Read every value below as a machine-learned estimate of what the stated method would give, not as a calculation or measurement. Some random noise has been added.

In the case of the Bi (0001)/MgB-terminated MgB₂ (10-14) junction incorporating 2.9 atoms/nm² of O (remark: this method has passed no lab check, and failed one on pairs that react), the relaxed separation energy per unit area from ML-estimated r2SCAN+rVV10 is 0.8 J m⁻².
The ML-estimated r2SCAN meta-GGA data give the segregation energy (energy change on moving the dopant from inside the semiconductor to its most stable interface site) for the TiRu/Si (100) heterointerface hosting Zn on the Si sublattice (remark: an idealized interface) as -2.1 eV.
The ML-estimated HSE06 hybrid DFT value of the binding energy (positive if they attract) (between neutral defects) for As on Si's site next to Cu on Si's site in zinc-blende SiGe (F-43m, an ordered alloy) is 1.2 eV.
The ML-estimated r2SCAN meta-GGA data give the solute segregation energy (energy with the dopant at its preferred interface site less that with it in the semiconductor) for interstitial Fe sitting between the a-SiO₁.₂₂N₀.₅₂ film and the Si (100) surface (remark: an idealized interface; a learned potential made the glass) as 0.02 eV.
For the relaxed separation work (lower of the values for leaving the impurity on the film or on the substrate) for the Na (110)/SrF₂ (111) stack with 7.0 atoms of B per square nanometre between the layers (remark: not checked against measurements), the ML-estimated r2SCAN meta-GGA value is 0.0 J m⁻².
The predicted Eb (neutral defects, positive = bound) for the fluorine–hydrogen complex (F_O–H_O) in cubic Y2O3, using ML-estimated HSE06 hybrid DFT, is 2.6 eV.
For reference, the ML-estimated r2SCAN meta-GGA relaxed work of separation (cost per unit area of detaching the film, with the impurity on the more favourable face) for Au (111) on Mo-terminated Mo₃Si (001) with 5.6e14 Cl atoms per square centimetre where the two meet (remark: not checked against measurements) is 0.39 J m⁻².
For the Sc interstitial paired with a Si dopant on a P site (Sc(i)–Si(P)) in GaP, the association energy for neutral defects (energy cost of separating the pair) expected from ML-estimated HSE06 hybrid DFT is about 2.6 eV.
Q: What is the ML-estimated r2SCAN+rVV10 relaxed separation work for Pt (001) bonded to RuO₂ (110) with 0.23 ML of N in between (remark: this method has passed no lab check, and failed one on pairs that react)? A: 1.7 J m⁻².
At the ML-estimated r2SCAN meta-GGA level, the relaxed work of adhesion for a layer of Ni (001) on a substrate of rock salt-structured TaN (001) with S at 0.75 monolayer coverage sandwiched between them (remark: not checked against measurements) is about 1.4 J m⁻².
In this work, the pairing energy (isolated defects minus complex) for neutral defects for the Au–Ga complex (Au_{i}–Ga_{Ge}) in α-Ge at the ML-estimated HSE06 hybrid DFT level is about 0.7 eV.
